Estimated by a model fitted to DFT

{"formula": "P-6m2 LiPd(0001) on I4/mcm Zr2Si(211)", "xc": "ML-estimated r2SCAN+rVV10", "work of separation [J/m²]": 3.51}
{"formula": "Ni(100)/LiZnN(100) interface", "xc": "ML-estimated r2SCAN+rVV10", "remark": "this method failed a lab check: work of separation", "work of separation [J/m²]": 1.86}
{"formula": "InNbO4(110)/cubic CdS(110) interface", "xc": "ML-estimated r2SCAN+rVV10", "work of separation [J/m²]": 0.56}
{"formula": "AlP(110)/FeP2(101) interface", "xc": "ML-estimated r2SCAN+rVV10", "work of separation [J/m²]": 1.76}